Surrogate-model predictions

low quartz (silicon(IV) oxide), O-on-Si antisite defect paired with an interstitial vanadium atom
functional: ML-hybrid DFT (HSE06)
remark: shallow levels aren't counted
(0/+) level relative to the valence band maximum: 3.95 eV

alpha-quartz GeO2 (space group P3121), Be_i-K_i complex
functional: ML-HSE06
binding energy (attraction positive) for Be_i(0) + K_i(+1) → Be_i–K_i(+1): 1.78 eV

monoclinic ZrO2 (space group P21/c), Sn_Zr substitution beside gallium substituting for oxygen
functional: ML-estimated HSE06
energy gain upon Ga_O(0) + Sn_Zr(0) → Ga_O–Sn_Zr(0): 0.96 eV

HfO2, P in interstitial configuration with charge +3, monoclinic
functional: surrogate r2SCAN
migration enthalpy: 2.48 eV

zinc-blende GaAs (space group F-43m), Zr substituting for Ga beside C at a Ga site
functional: ML-estimated HSE06
remark: shallow levels aren't counted
+2/0 transition level relative to the CBM (downward): 0.47 eV

zinc-blende CdTe, Cd-site Mo with an adjacent Cd vacancy, q = -2
functional: estimated HSE06
activation energy for migration: 1.46 eV

α-Al2O3, interstitial Al atom paired with the Ca-on-Al substitution at nearest-neighbour distance
functional: estimated HSE06
binding energy of the neutral pair: 7.9 eV

zinc-blende ZnS (space group F-43m), substitutional Al on the Zn site immediately neighbouring one Mn atom in place of a host Zn atom
functional: ML-predicted HSE06
remark: shallow levels aren't counted
E(+1/0) − E_VBM: 2.22 eV